La₄SnSb₂As in P2/m by ML-r²SCAN+rVV10 -> minimum unscreened plasma frequency 2.3 eV
Ca₂PdGa₉ in P4/mmm by ML-r2SCAN meta-GGA -> minimum unscreened plasma frequency 3.3 eV
ScFe2B2Pt8Au2 in Pbam by ML-r2SCAN meta-GGA -> minimum unscreened plasma frequency 2.4 eV
ScTiMn₄ in R3m by ML-r2SCAN meta-GGA -> minimum unscreened plasma frequency 2.6 eV
PdIr₃Ge₄ in Pm by ML-r2SCAN meta-GGA -> minimum unscreened plasma frequency 2.2 eV
Ca₂ZnScO₅ in Cmc2₁ by ML-r2SCAN meta-GGA -> minimum unscreened plasma frequency 0.7 eV
NiPt2Br in R-3m by ML-r2SCAN meta-GGA -> minimum unscreened plasma frequency 1.3 eV
ZrTi4Cr2Au3 in P21 by ML-r2SCAN meta-GGA -> minimum unscreened plasma frequency 1.5 eV
Sm₂Al₆Cu₂ReRu₂ in Immm by ML-r2SCAN meta-GGA -> minimum unscreened plasma frequency 2.1 eV
KSc₂Hf₄B₁₀O₂ in F222 by ML-r2SCAN meta-GGA -> minimum unscreened plasma frequency 1.5 eV
V₅Mn₄Ag in P4/mmm by ML-r2SCAN meta-GGA -> minimum unscreened plasma frequency 2.5 eV
YFeGa₂ in Pnma by ML-r2SCAN meta-GGA -> minimum unscreened plasma frequency 1.3 eV
CrPd₁₂Pt₃ in P4/mmm by ML-r2SCAN meta-GGA -> minimum unscreened plasma frequency 4.5 eV
Sc3InB5 in P-6m2 by ML-r2SCAN meta-GGA -> minimum unscreened plasma frequency 2.6 eV
Sc4Pd15Mg in P4/mmm by ML-r2SCAN meta-GGA -> minimum unscreened plasma frequency 3.4 eV
Hf₃ZrC₄ in P4mm by ML-r²SCAN+rVV10 -> minimum unscreened plasma frequency 3.2 eV
Mn₅Ag₂Au₃Se₁₀ in Ibam by ML-r2SCAN meta-GGA -> minimum unscreened plasma frequency 1.1 eV
CrVSe2 in I4/mmm by ML-r2SCAN meta-GGA -> minimum unscreened plasma frequency 0.7 eV
Sr₂CoGa₃ in Pmm2 by ML-r2SCAN meta-GGA -> minimum unscreened plasma frequency 1.8 eV
Pd₂SnGe in Cmmm by ML-r2SCAN meta-GGA -> minimum unscreened plasma frequency 5.3 eV
Mo₂Si₅ in P4/nbm by ML-r2SCAN meta-GGA -> minimum unscreened plasma frequency 1.9 eV
Ni4(AsO4)3 in I-42d by ML-r²SCAN+U -> minimum unscreened plasma frequency 0.5 eV
Y₂Si₃ in Cmcm by ML-r2SCAN meta-GGA -> minimum unscreened plasma frequency 2.7 eV
HgY6Se3O2 in C2/m by ML-r2SCAN meta-GGA -> minimum unscreened plasma frequency 2.0 eV